Learned estimates of DFT results for possibly hypothetical materials (not first-principles results).

ML-r²SCAN+D4 run on DyAsO3 (P21/c) (remark: without LO-TO splitting) finished: top optical phonon = 790 cm⁻¹
ML-HSE06+D3 run on tetragonal Al4TiZnCu2 (I-42m) (remark: without LO-TO splitting) finished: top optical phonon = 374 cm⁻¹
ML-r²SCAN run on Na2La2TaV3O12 (C2) (remark: without LO-TO splitting) finished: top optical phonon = 821 cm⁻¹
ML-r²SCAN+U run on tetragonal BiCd2Ta5BaO18 (P4) (remark: without LO-TO splitting) finished: top optical phonon = 909 cm⁻¹
ML-r²SCAN run on orthorhombic Ca2Si5O12 (I222) (remark: without LO-TO splitting) finished: top optical phonon = 1138 cm⁻¹
ML-r²SCAN+U run on rhombohedral ScFe2BiO6 (R3) (remark: without LO-TO splitting) finished: top optical phonon = 649 cm⁻¹
ML-r²SCAN run on monoclinic ZrBa2F8 (C2/m) (remark: without LO-TO splitting) finished: top optical phonon = 551 cm⁻¹
ML-r²SCAN+U run on monoclinic FeLuF5 (C2/c) (remark: without LO-TO splitting) finished: top optical phonon = 559 cm⁻¹
ML-r²SCAN run on cubic magnesium difluoride (Fm-3m) (remark: without LO-TO splitting) finished: top optical phonon = 410 cm⁻¹
ML-HSEsol run on tetragonal holmium digermanate (P41212) (remark: without LO-TO splitting) finished: top optical phonon = 911 cm⁻¹
ML-r²SCAN run on SrCuF4 (I4/mcm) (remark: without LO-TO splitting) finished: top optical phonon = 503 cm⁻¹
ML-r²SCAN run on orthorhombic Ca3AsO6 (Cmc21) (remark: without LO-TO splitting) finished: top optical phonon = 809 cm⁻¹
ML-r²SCAN run on triclinic SiNi2Ag4GeO8 (P1) (remark: without LO-TO splitting) finished: top optical phonon = 878 cm⁻¹
ML-r²SCAN+rVV10 run on K2TiOSe2 (C2/m) (remark: without LO-TO splitting) finished: top optical phonon = 794 cm⁻¹
ML-r²SCAN run on monoclinic NaLaSe2O8 (Pc) (remark: without LO-TO splitting) finished: top optical phonon = 928 cm⁻¹
ML-r²SCAN run on monoclinic Ga2Ba2GeO7 (P21) (remark: without LO-TO splitting) finished: top optical phonon = 818 cm⁻¹
ML-r²SCAN+rVV10 run on orthorhombic InHoSr2S5 (Cmc21) (remark: without LO-TO splitting) finished: top optical phonon = 365 cm⁻¹
ML-r²SCAN run on rhombohedral PdCo3Ti4 (R-3m) (remark: without LO-TO splitting) finished: top optical phonon = 289 cm⁻¹
ML-r²SCAN run on trigonal SrRaSb4O12 (P3m1) (remark: without LO-TO splitting) finished: top optical phonon = 785 cm⁻¹
ML-r²SCAN run on trigonal SbBO6Te (P31c) (remark: without LO-TO splitting) finished: top optical phonon = 1125 cm⁻¹
ML-r²SCAN+rVV10 run on Cu2TeSe (Cm) (remark: without LO-TO splitting) finished: top optical phonon = 223 cm⁻¹
ML-r²SCAN+rVV10 run on YGeSb2Te6 (P-3c1) (remark: without LO-TO splitting) finished: top optical phonon = 204 cm⁻¹
ML-r²SCAN run on tetragonal Co2SrGe2 (I4/mmm) (remark: without LO-TO splitting) finished: top optical phonon = 271 cm⁻¹
ML-r²SCAN run on trigonal SrCa2O3 (P-3m1) (remark: without LO-TO splitting) finished: top optical phonon = 498 cm⁻¹
ML-r²SCAN+rVV10 run on MnSi6H2O4N2·2H2O (P-1) (remark: without LO-TO splitting) finished: top optical phonon = 3038 cm⁻¹
ML-r²SCAN run on orthorhombic V5Te6 (Cmmm) (remark: without LO-TO splitting) finished: top optical phonon = 239 cm⁻¹
ML-r²SCAN run on rhombohedral Ba5B3S9Br (R-3) (remark: without LO-TO splitting) finished: top optical phonon = 879 cm⁻¹
ML-r²SCAN+rVV10 run on rhombohedral Ge4TeSe3 (R3m) (remark: without LO-TO splitting) finished: top optical phonon = 195 cm⁻¹
ML-r²SCAN run on monoclinic WNa2O3S (C2/m) (remark: without LO-TO splitting) finished: top optical phonon = 954 cm⁻¹
ML-r²SCAN run on AgPd2AuO4 (P2/m) (remark: without LO-TO splitting) finished: top optical phonon = 634 cm⁻¹
ML-r²SCAN run on trigonal SnTi2Tl2Si2O13 (P312) (remark: without LO-TO splitting) finished: top optical phonon = 953 cm⁻¹
ML-r²SCAN+rVV10 run on monoclinic PdBiLaS5 (P21) (remark: without LO-TO splitting) finished: top optical phonon = 403 cm⁻¹